Neural-network predictions for possibly hypothetical materials (not simulated directly)

When AcIn₂SbO₈ (space group Cmmm) is calculated with ML-r²SCAN, the E_b (hole polaron) is 209 meV.